Compound & Functional & Electron barrier [eV] \\
\hline
Bi(0001) bonded to Hf-terminated SrHfO3(010) & ML-r2SCAN+rVV10 with HSE06 band edges & 3.1 \\
Cu(111) bonded to baddeleyite-structured ZrO2(−111) & ML-r2SCAN+rVV10 with HSE06 band edges & 1.5 \\
Cr(110) bonded to HfGeO4(001) & ML-r2SCAN+rVV10 with HSE06 band edges & 1.9 \\
Re(0001) bonded to YAlO3(010) & ML-r2SCAN+rVV10 with HSE06 band edges & 3.9 \\
Sb(0001) bonded to YF3(001) & ML-r2SCAN+rVV10 with HSE06 band edges & 4.7 \\
Re(0001) bonded to TeO2(100) & ML-r2SCAN+rVV10 with HSE06 band edges & 2.2 \\
CuAu(101) bonded to La2SiO5(100) & ML-r2SCAN+rVV10 with HSE06 band edges & 3.2 \\
TiN(001) bonded to α-silicon nitride-structured Si3N4(10−10) & ML-r2SCAN+rVV10 with HSE06 band edges & 3.6 \\
Bi(0001) bonded to Ta3N5(110) & ML-r2SCAN+rVV10 with HSE06 band edges & 0.5 \\
Rh(001) bonded to corundum-structured Ga2O3(01−12) & ML-r2SCAN+rVV10 with HSE06 band edges & 1.6 \\
Hf(0001) bonded to MgAl2O4(001) & ML-r2SCAN+rVV10 with HSE06 band edges & 2.3 \\
CuPd(110) bonded to SnO2-terminated BaSnO3(001) & ML-r2SCAN+rVV10 with HSE06 band edges & 0.4 \\
AgMg(110) bonded to LaAlO3(11−20) & ML-r2SCAN+rVV10 with HSE06 band edges & 1.1 \\
Au(001) bonded to AlN(10−10) & ML-r2SCAN+rVV10 with HSE06 band edges & 3.4 \\
Ta(110) bonded to β-gallia-structured Ga2O3(100) & ML-r2SCAN+rVV10 with HSE06 band edges & 0.2 \\
K(110) bonded to Pb-terminated PbTiO3(100) & ML-r2SCAN+rVV10 with HSE06 band edges & 0.5 \\